1. Bi2Cs4O5 [No. 2]: ML-DFT-r2SCAN mean electron effective mass 1.78 m_e
2. Al0.75Ga0.25P0.625Sb0.375/Al0.3125Ga0.6875As0.75P0.25 heterostructure, (110) orientation, at the in-plane lattice constant of Si0.25Ge0.75: ML-HSE06 + SOC (remark: this method failed a lab check) hole barrier from the first layer into the second 0.33 eV
3. B in Mo at 400 K: ML-DFT-r2SCAN free energy of segregation to grain boundaries -2.96 eV
4. MgY3Zn4 [No. 166], (01-12) slab: an ML model of the study of adsorption in HSE06+D4 (starting from r2SCAN's structures) adsorption energy of OH by HSE06+D4 -2.42 eV
5. amorphous Fe67Ni30B3: ML-DFT-r2SCAN (remark: a learned potential made the glass) density 7.97 g/cm³
6. BaSe2 [No. 15], I_{Se} defect, optimal growth conditions for forming the defect: ML-r2SCAN+rVV10 with HSE06 band edges (remark: further charges may be stable) formation energy with Fermi level in mid gap 1.18 eV
7. amorphous La32Al25Zr22Hf21 oxynitride with 47% N: ML-r2SCAN+rVV10 (remark: a learned potential made the glass) Young's modulus 114 GPa
8. Mo3N3Rb2 [No. 187]: ML-r2SCAN+rVV10 formation energy -0.39 eV/atom
9. Ba4CuO8Ta [No. 65], (111) slab, from the bulk band edges: ML-DFT-HSE06 ionization energy 4.56 eV
10. CaGdZn4 [Imm2]: ML-DFT-r2SCAN shear modulus 31.0 GPa
11. AgInO2 [R-3m], (0001) surface, from the bulk band edges: ML-DFT-r2SCAN ionization energy 4.23 eV
12. Ba31NO31Y [No. 160]: ML-DFT-r2SCAN bulk modulus 71 GPa
13. Sr3TeO2 [P-3m1]: ML-r2SCAN+rVV10 mean electron effective mass 0.44 m_e
14. FeAl/SiGe (110) stack: ML-DFT-r2SCAN interface energy 0.87 J/m²
15. TiAl3/InAlP2 (110) stack: ML-r2SCAN with HSE06 band edges (remark: this method failed a lab check) electron barrier 0.87 eV
16. O6PdSrY2 [No. 14]: ML-HSE06, on the structure from r2SCAN+U electronic permittivity 4.65